Learned estimates of DFT results for known or invented materials (not calculations).

Q: What does ML-r2SCAN and r2SCAN+rVV10 give for Ba₂La₄PSe₁₀ (space group C2)?
A: The static dielectric constant κ is 16.0.

Q: What does ML-r²SCAN give for the (110) full-Heusler Co₂TiGe surface?
A: The vacuum work function is 4.35 eV.

Task: estimate the ML-r2SCAN+rVV10 with HSE06 band edges result for SnO₂(101) with an AgMg(110) overlayer.
Answer: n-type barrier height -0.29 eV

Q: What does ML-HSE give for a vanadium atom occupying a Mg lattice site in MgCdSe₂ (space group P-4m2) (remark: further charges may be stable)?
A: The (0/+1) level relative to the valence band maximum is 1.57 eV.

Q: What does ML-r²SCAN give for the (100) Cu₂NiPS₄ surface (space group Imm2) (from the bulk band edges)?
A: The ionization energy is 5.47 eV.

Q: What does ML-HSE06+SOC give for the Al₀.₇₅Ga₀.₂₅As₀.₈₁₂₅P₀.₁₈₇₅/Hg₀.₀₆₂₅Zn₀.₉₃₇₅S₀.₆₈₇₅Te₀.₃₁₂₅ heterojunction, pseudomorphic on AlP(110) (remark: this method failed a lab check)?
A: The valence band discontinuity ΔEv (positive if higher in Al₀.₇₅Ga₀.₂₅As₀.₈₁₂₅P₀.₁₈₇₅) is 0.18 eV.

Task: estimate the ML-r2SCAN+rVV10 result for the (110) La₆P₃OS₂ surface (space group C2/m).
Answer: vacuum work function 2.81 eV

Task: estimate the ML-r²SCAN result for Pd₆CuZn₂ (space group P-3m1).
Answer: B0 169 GPa

Q: What does an ML model of the study of adsorption in HSE06 (starting from r2SCAN+rVV10's structures) give for the (10-10) Tb₂AlV₃Ni₆ surface (space group P-6)?
A: The CO adsorption energy (HSE06) is -2.45 eV.

Q: What does an ML model of a learned potential give for amorphous Sb19Si13Te62Se6?
A: The density is 5.20 g/cc.

Q: What does ML-r2SCAN+rVV10 give for Ga₀.₅₂Nb₀.₂₈La₀.₁₄Ti₀.₀₆O₁.₈₁ glass (remark: a learned potential made the glass)?
A: The density is 5.08 g/cc.

Q: What does ML-r²SCAN give for K2ZnPb (space group Cmcm)?
A: The hole eff. mass is 0.80 m_e.